Neural-network predictions for known or invented materials

Task: estimate the ML-r²SCAN result for Be₄B₆O₁₃ (#217).
Answer: hole effective mass mh* 4.0 m0

Task: estimate the ML-HSE result for a Pm dopant on a Hf site (Pm_Hf) in cubic hafnium tungstate (remark: further charges may be stable; 4f levels left out).
Answer: E(0/1+) - E_VBM 0.97 eV

Q: What does ML-r²SCAN give for the dilute limit of Ti doping in fcc palladium?
A: The ΔH_sol (elemental solute reference) is -3.23 eV.

Q: What does ML-r²SCAN+rVV10 give for amorphous silicon scandium oxynitride (Si₀.₈₉Sc₀.₁₁O₀.₅₆₄N₀.₉₂₁) (remark: a learned potential made the glass)?
A: The elastic modulus is 179 GPa.